Approximate values from a learned model for materials that may not exist (not simulated directly)

## rhombohedral Ca7Zr(BO3)6 (R-3, no. 148)
ML-hybrid DFT (HSE06) results
high-frequency dielectric constant: 2.87